# Learned estimates of DFT results (not first-principles results)

| Compound | Symmetry | Case | Functional | Remark | Result |
|---|---|---|---|---|---|
| SiGe (Ge fraction 0.625)/InGaAs (In fraction 0.25) interface grown on Ge(001) | - | - | ML-HSE06 + spin-orbit coupling | this method failed a lab check | electron barrier from Si0.375Ge0.625 into In0.25Ga0.75As -0.1 eV |
| film of Ti(0001) on AlGa3N4(010) [wurtzite (11-20)] | - | - | ML-r2SCAN+rVV10 | this method failed a lab check | work per unit area to separate the interface into two free surfaces 3.8 J/m2 |
| P2O5(100) deposited on trigonal Si3N4(10-10) | - | - | ML-r2SCAN+rVV10 with HSE06 band edges | - | hole barrier from P2O5 into Si3N4 -4.2 eV |
| (001)-oriented CaNi2Sb2 surface | C2/m | - | ML-r2SCAN | - | vacuum work function 3.0 eV |
| CaSO4(010) deposited on ZnO(10-10) | - | - | ML-r2SCAN+rVV10 with HSE06 band edges | - | hole barrier from CaSO4 into ZnO -1.6 eV |
| CrNi2Ga2 | Cmcm | - | ML-r2SCAN | - | bare plasma frequency ω_pl 3.0 eV |
| Li4AlF7 | F-43m | - | ML-r2SCAN | - | conduction-band effective mass 0.7 m0 |
| glassy Zr0.56Y0.27Al0.17O1.78 | - | - | ML-r2SCAN with HSE06's shift | a learned potential made the glass; this method failed a lab check | estimated E_Tauc 5.3 eV |
| MnP-structured NiSi(210)/CuPd(110) interface | - | - | ML-r2SCAN+rVV10 | this method failed a lab check | reversible work per unit area to separate the interface into two free surfaces 3.5 J/m2 |
| R3c ZnSnO3(11-20) on Pnma BaCl2(001) | - | - | ML-r2SCAN+rVV10 with HSE06 band edges | - | hole barrier from ZnSnO3 into BaCl2 0.0 eV |
| AlAs0.5P0.3125Sb0.1875/InGaP (In fraction 0.375) interface grown on GaP(001) | - | - | ML-HSE06 + spin-orbit coupling | this method failed a lab check | hole barrier from AlAs0.5P0.3125Sb0.1875 into In0.375Ga0.625P 0.3 eV |
| (10-14)-oriented Sr2Mg5Zn12 surface | R-3m | - | ML-r2SCAN | - | vacuum work function 3.4 eV |
| (101)-oriented NaCdBr3 surface | P21 | - | ML-r2SCAN+D4 | - | valence band maximum below the vacuum level 7.1 eV |
| Zn2CoV2O8 | Cmce | - | ML-r2SCAN+U | - | effective mass of holes 4 m0 |
| Zr3In on InAlAs2(001) | - | - | ML-r2SCAN with HSE06 band edges | this method failed a lab check | n-type Schottky barrier 0.4 eV |
| Sn | I41/amd | dilute Zr solute | ML-r2SCAN | - | impurity solution energy relative to its pure element 0.2 eV |